Properties predicted by machine learning (not first-principles results).

GeSb₄Te₇ [P3̄m1] by ML-r2SCAN meta-GGA → electronic contribution to the dielectric constant from r2SCAN 31.7
ordered Hg₀.₇₅Cd₀.₂₅S [Pmn2₁], chlorine incorporated on the sulfur sublattice (ClS) by ML-r2SCAN+rVV10 with HSE06 band edges (remark: further charges may be stable) → E(1+/0) - E_VBM 0.84 eV
monolayer PtS2 on Ir(111) by ML-r2SCAN+rVV10 with HSE06 band edges (remark: this method failed a lab check) → φBn 1.27 eV
PdGa5 on AlGaN2(000-1) by ML-r2SCAN with HSE06 band edges (remark: this method failed a lab check) → φBn 2.06 eV
Sr3Ac2LaWN7 [P21] by ML-r2SCAN+rVV10 → estimated band gap 1.59 eV
PrMn2Ge2 [I4/mmm] by ML-r2SCAN meta-GGA → K0 81 GPa
ScRhO₃ [R3̄] by ML-r2SCAN meta-GGA → me* 2.31 m₀
a-Hf₀.₆Sc₀.₄O₁.₁N₀.₄₇ on top of GaN by ML-r2SCAN with hybrid band edges (remark: a learned potential made the glass; this method failed a lab check) → conduction band offset (CBO, barrier for electrons) 1.09 eV